Estimates for ideal, clean interfaces

We ran ML-estimated r²SCAN+rVV10 on L12 PaIr3(100) grown on tetragonal La2O2Te(102) (remark: this method failed a lab check: work of separation) and found that its work of separation (WoS) is 1.63 J/m^2.

When cubic Sr3SnO(110) grown on antifluorite Na2Te(110) is calculated with ML-estimated r²SCAN+rVV10 (remark: this method failed a lab check: work of separation), the work of separation (WoS) is 0.65 J/m^2.

When tetragonal TiAl(101) grown on half-Heusler DyNiSb(110) is calculated with ML-estimated r²SCAN+rVV10 (remark: this method failed a lab check: work of separation), the work of separation (WoS) is 2.5 J/m^2.

When tetragonal MoSi2(001) grown on cubic SiC2N4(110) is calculated with ML-estimated r²SCAN+rVV10 (remark: this method failed a lab check: work of separation), the work of separation (WoS) is 0.98 J/m^2.

When orthorhombic BaI2(101) grown on tetragonal InGaAs2(100) [zincblende (110)] is calculated with ML-estimated r²SCAN+rVV10, the work of separation (WoS) is 0.39 J/m^2.

When C2/m TiO(20-1) on Fm-3m Rh(110) is calculated with ML-estimated r²SCAN+rVV10, the work of separation (WoS) is 4.12 J/m^2.

When CuZn(110)/anatase-structured TiO2(101) is calculated with ML-estimated r²SCAN+rVV10 (remark: this method failed a lab check: a work of adhesion's change between two substrates), the interfacial cleavage energy is 0.76 J/m^2.

When A15 W(110) grown on rhombohedral RbSmO2(10-14) is calculated with ML-estimated r²SCAN+rVV10 (remark: this method failed a lab check: work of separation), the work of separation (WoS) is 1.55 J/m^2.

When tetragonal Pd4S(110) grown on hexagonal HfB2(11-20) is calculated with ML-estimated r²SCAN+rVV10, the work of separation (WoS) is 4.73 J/m^2.

When RuAl(110)/NiSi2(111) is calculated with ML-estimated r²SCAN+rVV10 (remark: this method has passed no lab check, and failed one on pairs that react), the interfacial cleavage energy is 3.55 J/m^2.

We ran ML-estimated r²SCAN+rVV10 on hexagonal Pt2Si3(0001) grown on cubic ZrRu(100) and found that its work of separation (WoS) is 4.94 J/m^2.

We ran ML-estimated r²SCAN+rVV10 on Pm-3m TbMg(110) on Fm-3m Pt(110) and found that its work of separation (WoS) is 5.04 J/m^2.

We ran ML-estimated r²SCAN+rVV10 on P-6m2 TaN(10-11) on Fm-3m ThN(110) and found that its work of separation (WoS) is 2.6 J/m^2.

We ran ML-estimated r²SCAN+rVV10 on Ag(111) on Ta-ended Ta2N(0001) (ε-Fe2N structure) (remark: this method has passed no lab check, and failed one on pairs that react) and found that its interfacial cleavage energy is 3.22 J/m^2.

We ran ML-estimated r²SCAN+rVV10 on monoclinic MoO2(010) grown on L12-ordered CuAu3(111) and found that its work of separation (WoS) is 1 J/m^2.

When cubic CaF2(110) grown on cubic perovskite KMgH3(100) is calculated with ML-estimated r²SCAN+rVV10, the work of separation (WoS) is 0.59 J/m^2.